Neural-network predictions for materials that may not exist (not calculations)

Within ML-r²SCAN+rVV10 with HSE06 band edges, F-43m InAs(110) on F-43m VFeSb(110) is found to have a valence offset (film less substrate) of -0.23 eV.
SrTi<sub>4</sub>(PO<sub>4</sub>)<sub>6</sub> (0001) [#148] (from the bulk band edges) was studied in ML-HSE06, where its ionization energy equals 9.20 eV.
Within ML-r²SCAN+rVV10, CaRuCl<sub>6</sub> [#166] is found to have a mean electron effective mass of 10.8 m_e.
amorphous Ta0.9Hf0.1Se2.45 on 4H-SiC was studied in ML-r²SCAN with hybrid band edges (remark: a learned potential made the glass; this method failed a lab check), where its electron barrier equals 0.42 eV.
Be migration by the interstitial mechanism in Y2BeZn3B12O25 [P21/c] (charge: 2, path: the easiest) was studied in ML-HSE06 on a learned potential's paths, where its migration barrier equals 1.06 eV.
Within an ML model of a learned potential, non-crystalline SiTaAlO<sub>x</sub>N<sub>y</sub> (Si:Ta:Al = 46:37:17, O:N = 62:38) is found to have a density of 4.91 g/cm³.
Within ML-r²SCAN+rVV10, a TiAl<sub>3</sub>(112)/K<sub>2</sub>PtS<sub>2</sub>(011) stack (remark: this method failed a lab check) is found to have a work of separation of 0.66 J/m².
Within ML-r2SCAN, K<sub>2</sub>Ca<sub>3</sub>SiTe<sub>3</sub>O<sub>14</sub> [#2] is found to have an electronic permittivity by r2SCAN of 3.19.
Within ML-r²SCAN with HSE06 band edges, yttrium incorporated on the cesium sublattice (YCs) in Cs<sub>2</sub>LiYb<sub>3</sub>F<sub>12</sub> [#166] (growth conditions giving the lowest defect formation energy) (remark: further charges may be stable) is found to have a formation energy with Fermi level in mid gap of -0.07 eV.
the Rh<sub>2</sub>Ge/Ge(110) contact was studied in ML-r²SCAN with HSE06 band edges (remark: this method failed a lab check), where its electron barrier equals 0.59 eV.
Within ML-r2SCAN, La3Ga4Al4 [Immm] is found to have a bulk modulus of 72 GPa.
Within ML-r2SCAN, PbGeS<sub>2</sub> (02-21) [#166] is found to have an ionization energy of 4.53 eV.
non-crystalline Ti<sub>0.73</sub>Y<sub>0.27</sub>O<sub>1.865</sub> was studied in ML-r2SCAN (remark: a learned potential made the glass), where its static dielectric constant equals 27.4.
Within ML-r2SCAN, the (0001) surface of ThGe3B2C [R-3m] is found to have a work function of 5.03 eV.
Within ML-r2SCAN, FeGaPt3Te8 [R3m] is found to have a shear modulus of 21.8 GPa.
Y<sub>2</sub>CoSi<sub>3</sub> (001) [#69] was studied in ML-r2SCAN, where its adsorption energy of N by r2SCAN equals -1.50 eV.
Within ML-HSE06, K<sub>2</sub>SrCaV<sub>2</sub>S<sub>8</sub> [#7] is found to have an estimated band gap of 2.32 eV.
the crystalline Y/a-ZrO<sub>2</sub> interface, with 7 interfacial O atoms per nm² was studied in ML-r2SCAN (remark: a learned potential made the glass), where its unrelaxed work of separation equals 4.49 J/m².
La<sub>6</sub>O<sub>2</sub>S (101) [#14] was studied in ML-r2SCAN, where its work function equals 2.67 eV.
Within ML-HSE06, ZnNiRhO<sub>4</sub> [#74] is found to have an estimated band gap of 0.15 eV.
Within ML-PBE0, Ce<sub>2</sub>TiCo<sub>6</sub>O<sub>15</sub> [#36] is found to have a static dielectric constant of 16.0.
Within ML-HSEsol, AuInS<sub>2</sub> [#72] is found to have an estimated band gap of 2.07 eV.
the NbCrN/Ge(001) contact was studied in ML-r2SCAN, where its interface energy equals 0.62 J/m².
Within ML-r²SCAN+rVV10, non-crystalline Al<sub>0.57</sub>Si<sub>0.23</sub>W<sub>0.13</sub>Ta<sub>0.07</sub>O<sub>1.88</sub> (remark: a learned potential made the glass) is found to have a density of 3.94 g/cm³.